ML-r2SCAN+rVV10 predicts that C7H5AlCl2O2 [No. 2] has a hole mass of 7.6 m_e.

ML-r2SCAN+rVV10 predicts that amorphous 89HfO2–4.7Al2O3–6.3ZrO2 (mol%) (remark: a learned potential made the glass) has a Young's modulus of 152 GPa.

ML-DFT (r2SCAN) predicts that the (11-2) surface of Sr2ZnWO6 [P21/c] (from the bulk band edges) has an ionization energy of 6.72 eV.

ML-r2SCAN with HSE06 band edges gives Zr3Au deposited on SiGe(110) (remark: this method failed a lab check) an electron barrier of 0.54 eV.